{"compound": "Co2Ni4AlGe3", "space_group": "I4/m, No. 87", "method": "ML-DFT (r2SCAN)", "formation energy from the elements [eV atom⁻¹]": -0.2}
{"compound": "Re2As3", "space_group": "Ia-3, No. 206", "method": "ML-DFT (r2SCAN)", "formation energy from the elements [eV atom⁻¹]": 0.0}
{"compound": "Na4FeW2AuO11", "space_group": "P21/c, No. 14", "method": "ML-DFT (r2SCAN)", "formation energy from the elements [eV atom⁻¹]": -1.9}
{"compound": "RbLi2Sb2AsSe3S3", "space_group": "Pnma, No. 62", "method": "ML-r2SCAN+rVV10", "formation energy from the elements [eV atom⁻¹]": -0.8}
{"compound": "Al23SnB8N32", "space_group": "P1", "method": "ML-DFT (r2SCAN)", "formation energy from the elements [eV atom⁻¹]": -1.3}
{"compound": "Ti(OH)4", "space_group": "Fdd2", "method": "ML-r2SCAN+U", "formation energy from the elements [eV atom⁻¹]": -1.8}
{"compound": "ZrTa3P6", "space_group": "P21/c, No. 14", "method": "ML-DFT (r2SCAN)", "formation energy from the elements [eV atom⁻¹]": -0.9}
{"compound": "TiCo4Ge6", "space_group": "I-42m, No. 121", "method": "ML-DFT (r2SCAN)", "formation energy from the elements [eV atom⁻¹]": -0.1}